Machine-learning estimates (not first-principles results):

At the ML-DD-RSH-CAM level, Vac_S in Sc4TeS5 (C2/m, monoclinic) (remark: further charges may be stable) shows a (+1/0) thermodynamic transition level above the valence band edge of 0.88 eV.